Estimates, from a fitted model

For each compound: ML-estimated linear thermal expansion coefficient [10⁻⁶/K]; ML-estimated atomic volume Ω [Å³ per atom]; ML-estimated tensile modulus [GPa]; ML-estimated thermal conductivity k [W/mK]
Ba(CsO)₂: 20.6, 27.8, 28.7, 1.0
Cs₈Bi₂Br₄O₅: 31.6, 33.6, 20.2, 0.43
Cu3C: 13.3, 11.32, 138, 30
Na₂₄C₁₃₆: 11.0, 10.45, 189, 90
VCo₅ [Cmmm, No. 65]: 10.8, 11.27, 245, 32
TmPS₃.₂O₀.₈: 10.6, 20.8, 57, 2.1
In0.7Sn0.3: 23.1, 27.1, 28.7, 28
LuAgTe₂O₈: 8.9, 13.06, 122, 2.4